Surrogate-model predictions

Compound & Method & Remark & Interfacial work of separation [J m⁻²] \\
\hline
orthorhombic PdSi(011) deposited on oP10-CrB4(100) & estimated r²SCAN+rVV10 & - & 3.91 \\
trigonal Ti2O(10-10) deposited on cubic CoGa(110) & estimated r²SCAN+rVV10 & - & 4.17 \\
tetragonal BaTiO3(110) deposited on cubic KZnF3(110) & estimated r²SCAN+rVV10 & - & 2.23 \\
orthorhombic V2B3(010) deposited on cubic ZnGa2O4(100) & estimated r²SCAN+rVV10 & this method failed a lab check: work of separation & 3.5 \\
CrB-type NiB(010) deposited on tetragonal Sr4P2O(101) & estimated r²SCAN+rVV10 & this method failed a lab check: work of separation & 1.35 \\
Ce(111) on Ti-ended TiB2(0001) (aluminium diboride structure) & estimated r²SCAN+rVV10 & this method has passed no lab check, and failed one on pairs that react & 3.12 \\
3C-Ag(110) deposited on tetragonal ZrAl3(001) & estimated r²SCAN+rVV10 & - & 2.37 \\
L12-ordered CuAu3(110) deposited on tetragonal V3B2(100) & estimated r²SCAN+rVV10 & - & 3.98 \\
hexagonal Ru(0001) deposited on hexagonal MnTe(0001) & estimated r²SCAN+rVV10 & this method failed a lab check: work of separation & 1.93 \\
tetragonal Ir3Si(101) deposited on rutile-type IrO2(101) & estimated r²SCAN+rVV10 & - & 3.39 \\
4H-CdBr2(0001) [4H polytype] deposited on cubic ZnS(111)A & estimated r²SCAN+rVV10 & - & 0.23 \\
face-centered cubic Au(111) deposited on pyrochlore Bi2Ru2O7(110) & estimated r²SCAN+rVV10 & - & 1.33 \\
hexagonal NbN(10-11) deposited on trigonal SnSe2(0001) & estimated r²SCAN+rVV10 & this method failed a lab check: work of separation & 2.77 \\
Fd-3m YNi2(100) on P42/mnm RuIn3(001) & estimated r²SCAN+rVV10 & this method failed a lab check: work of separation & 2.81 \\
rutile-type RuO2(101) deposited on cubic Ba3SnO(100) & estimated r²SCAN+rVV10 & - & 2.23 \\
orthorhombic CoGe2(110) deposited on AlB2-type YbSi2(10-11) & estimated r²SCAN+rVV10 & - & 2.44 \\